Rough figures, taken from calculations and perturbed at random

bixbyite Sc2O3, F_O-V_O pair with charge +1 by approximate r2SCAN (remark: At the highest saddle the closed shell isn't the lowest electronic state) → migration barrier (in all three dimensions) 2.18 eV
HfZrO4 (Pc), interstitial O atom directly beside the F_O substitutional defect, an ordered alloy by approximate HSE06 (remark: the host may rearrange around F_O–O_i(0)) → neutral binding energy 2.94 eV
monoclinic ZrO2, single Ge atom replacing Zr next to an extra O atom between lattice sites by approximate HSE06 → energy gain upon Ge_Zr(0) + O_i(0) → Ge_Zr–O_i(0) 0.77 eV
monoclinic Ga2O3, C_O substitution by approximate HSE06 → transition level above valence band (+4/0) 2.78 eV
hafnon, HfSiO4, Al_Si substitution paired with a Si_Hf substitution by approximate HSE06 (remark: Al_Si–Si_Hf can rearrange into a lower defect) → reaction energy gain for Al_Si(-1) + Si_Hf(0) → Al_Si–Si_Hf(-1) 0.29 eV
InGaZnO4 (P2/m), N_O substitutional defect directly beside a single N atom replacing O, an ordered alloy by approximate HSE06 → transition level above valence band (-1/-2) 2.45 eV
β-Si3N4, Mg_Si-Si_N pair by approximate HSE06 → energy of the -2/-3 transition below the conduction band bottom 1.64 eV
3C-GaP, first-neighbour pair formed by one S atom in place of a host P atom and one S atom in place of a host P atom by approximate HSE06 (remark: the host may rearrange around S_P–S_P(0)) → binding energy (positive if they attract) (between neutral defects) 0.7 eV
monoclinic HfO2, S on O's site next to interstitial Cu by approximate HSE06 (remark: the host may rearrange around S_O–Cu_i(+8); S_O–Cu_i(+8) may not be converged; S_O(+8) may not be converged; a level of S_O–Cu_i may be missing) → binding energy (positive if they attract) (Fermi level at the host's own trapped hole's level) -3.28 eV
rock-salt MgO, N_O-Na_Mg pair by approximate HSE06 (remark: N_O–Na_Mg(+4) may not be converged) → ε(+4/+3) − E_V 0.56 eV
zinc-blende BN, nearest-neighbor pair of O in place of one N atom and Mg substituting for B by approximate HSE06 → binding energy (positive if they attract) (Fermi level at the conduction band's bottom) 1.22 eV
rhombohedral YOF, +5 state of Sb on interstitial sites by approximate r2SCAN (remark: r2SCAN's barrier changed by +0.55 eV from the smaller supercell to the larger, so it may not be converged in the cell's size; In r2SCAN a form with the displaced host atom further from the guest, or the host further rearranged, lies up to 0.5 eV below the lowest compact form; In r2SCAN the search met a form with two or more host atoms on other elements' sites, 2.2 eV under the path's top; The r2SCAN search in 96 sites also met a path whose top is at only about 1.3 eV; The lowest form's or the saddle's largest moves, in the smaller cell and then in HSE06, add up to over 0.8 Å, so HSE06's value is less sure) → activation energy for migration (within the (0 0 1) plane) 2.57 eV
corundum (Al2O3), Cl_O-Zr_Al pair by approximate HSE06 (remark: Cl_O–Zr_Al(-1) has rearranged away from the named sites; the host may rearrange around Cl_O–Zr_Al(-1)) → binding energy of the -1 complex 2 eV
Ni, H on interstitial sites, fcc by approximate r2SCAN → hopping barrier for long-range diffusion (in all three dimensions) 0.03 eV
CuAu-I ordered InGaAs2, S replacing an As atom paired with Si replacing a Ga atom, an ordered alloy by approximate HSE06 → E_B (neutral) -0.69 eV
wurtzite GaN, Li_Ga-S_N complex by approximate HSE06 → binding energy with pair and constituents neutral 4.15 eV
SiGe, ordered as zinc blende (the real alloy is random), Sn atom occupying a Ge site paired with an extra, interstitial F atom by approximate HSE06 (remark: Sn_Ge(0) can rearrange into a lower defect; F_i can rearrange into a lower defect) → equilibrium binding energy at the conduction band's bottom 0.02 eV
bixbyite In2O3, Ga replacing an In atom paired with a missing In atom by approximate HSE06 → binding energy with the Fermi level at mid-gap 0.63 eV
α-quartz SiO2, N at an O site by approximate HSE06 → thermodynamic charge transition level (+1/0) from the valence band 1.96 eV
4H-SiC, Cl_C substitutional defect directly beside an interstitial O atom by approximate HSE06 → transition level above valence band (+1/0) 2.43 eV
α-SnO, V_Sn vacancy paired with a vacant Sn site by approximate HSE06 (remark: the host may rearrange around v_Sn–v_Sn(-2)) → binding energy (positive if they attract) (v_Sn(-2) + v_Sn(-2) + 2 h⁺ → v_Sn–v_Sn(-2)) 0.45 eV
germanium, complex of N on the Ge sublattice and Ga at a site normally held by Ge at nearest-neighbour separation by approximate HSE06 → binding energy (positive if they attract) (Ga_Ge(-1) + N_Ge(0) → Ga_Ge–N_Ge(-1)) 0.51 eV
C (Fd-3m), S_C-V_C complex by approximate HSE06 → thermodynamic -1/-2 level above the valence band 4.65 eV
bulk 2H-WS2, C_S-C_S pair by approximate HSE06 → binding energy evaluated at mid-gap 0.58 eV
rutile GeO2, Al on the Ge site next to a Ga atom occupying a Ge site by approximate HSE06 → transition level above valence band (-1/-2) 0.78 eV
tetragonal SrTiO3, Al on Ti's site next to Sc on Ti's site by approximate HSE06 (remark: sensitive to the host's soft mode; the perfect host can distort, which the reference lacks) → binding energy (attraction positive) for Al_Ti(-1) + Sc_Ti(-1) → Al_Ti–Sc_Ti(-2) -0.72 eV
GaAs (F-43m), +2 state of the Se_As–V_As complex, zinc-blende by approximate HSE06 (remark: The guest and the vacancy have formal charges of one sign, so they may repel, and be kept together only by the definition) → hopping barrier for long-range diffusion (in all three dimensions) 2.07 eV
sinoite (Si2N2O), nearest-neighbor pair of O replacing a N atom and substitutional O on the N sublattice by approximate HSE06 (remark: the host may rearrange around O_N–O_N(0)) → energy released by the reaction O_N(-1) + O_N(+1) → O_N–O_N(0) 2.13 eV
wurtzite AlN (P63mc), Hf_Al-Si_Al complex by approximate HSE06 → ε(+2/+1) referenced to the valence band edge 3.94 eV
rutile TiO2, first-neighbour pair formed by the V_O defect and Mg occupying one Ti site by approximate HSE06 (remark: sensitive to the host's soft mode) → 0/-1 thermodynamic level (from VBM) 3.53 eV
La2O3, mobile interstitial Ar [0], hexagonal by approximate HSE06 → rate-limiting migration barrier (within the (0 0 1) plane) 0.9 eV
silicon, nearest-neighbour configuration of S on the Si sublattice and S on the Si sublattice by approximate HSE06 → energy lowering upon pairing, S_Si(0) + S_Si(0) → S_Si–S_Si(0) 2.24 eV